A fitted model's guesses for possibly hypothetical materials (not first-principles results):

* SiO2 (C222_1), tellurium-on-oxygen substitution (Te(O)), Δμ at the growth limit of lowest defect ΔHf: ML-r2SCAN with HSE06 band edges (remark: further charges may be stable) defect formation energy at mid-gap 2.0 eV
* SrLa2Y6Pt3 (Cmmm): ML-DFT-r2SCAN modulus of rigidity 20 GPa
* AgIn2AsSe2 (I-4m2), (001) slab, from the bulk band edges: ML-DFT-HSE06 ionization potential (IP) 5.5 eV
* Fm-3m NaCl(100) on R-3m Sr2SbCl(10-11): ML-r2SCAN+rVV10 with HSE06 band edges valence-band offset (NaCl minus Sr2SbCl) -4.6 eV
* AgVAsO6 (C2/c): ML-DFT-HSE06 high-frequency dielectric constant 6.6
* K2LiAlCl6 (Imma): ML-DFT-r2SCAN modulus of rigidity 13 GPa
* ScPd/InGaP2(001) Schottky junction: ML-DFT-r2SCAN interface energy per unit area -0.3 J/m²
* Ca(001) deposited on YAlO3(010): ML-r2SCAN+rVV10 with HSE06 band edges Schottky barrier to the conduction band 2.8 eV
* AuScSe2 (R-3m), neutral vacant scandium site (Va(Sc)), Sc-rich chemical potentials: ML-r2SCAN+rVV10 energy of formation 7.5 eV
* glassy Mg–Ti–Si–O (33.3 at.% Mg, 8.9 at.% Ti, 2.2 at.% Si and 55.6 at.% O): ML-r2SCAN+rVV10 (remark: a learned potential made the glass) energy of formation from the elements -3.0 eV per atom
* Zr3Cu4Si2/α-Ga2O3(11-20) Schottky junction: ML-DFT-r2SCAN interface energy per unit area -3.3 J/m²
* CaY3Sb4 (P2/c): ML-r2SCAN+rVV10 (remark: without LO-TO splitting) highest optical phonon frequency at Γ 198 cm⁻¹
* CaAgSb (Pnma), interstitial hydrogen (H(i)): ML-r2SCAN with HSE06 band edges (remark: further charges may be stable) acceptor ionization energy (-/0) 0.0 eV
* amorphous Si87Co13 oxynitride with 16% N: ML-r2SCAN+rVV10 (remark: a learned potential made the glass) mass density 2.6 g/cm³
* 1L-phosphorene/Re(0001): ML-r2SCAN+rVV10 work of adhesion W_adh for rigid separation 3.8 J/m²
* NbSn2/Ge(110) Schottky junction: ML-DFT-r2SCAN interface energy per unit area 0.9 J/m²
* AgScTe2 (R-3m): ML-DFT-HSE06 estimated E_gap 0.9 eV
* Ca2SnO4 (I4/mmm), neutral O vacancy, O-rich: ML-DFT-r2SCAN energy of formation 4.3 eV
* Y on amorphous ZrO2 with 4.5 O/nm² between them: ML-DFT-r2SCAN (remark: a learned potential made the glass; this method failed a lab check) Φm,eff 3.5 eV
* Ca12Fe4GaAl3Hf8Si4O48 (C2): ML-r2SCAN+U modulus of rigidity 66 GPa
* Ca2CoSi2 (C2/m), (20-1) slab: ML-DFT-r2SCAN surface energy γ 0.6 J/m²
* Ni8PtGe2 (Immm), (011) slab: ML-DFT-r2SCAN surface energy γ 1.9 J/m²
* ScIn(PO4)2 (R3m): ML-DFT-HSE06 high-frequency dielectric constant 2.9
* C6H12N2O5 (C2/c), neutral vacant hydrogen site (Va(H)), H-rich chemical potentials: ML-r2SCAN+rVV10 energy of formation 2.0 eV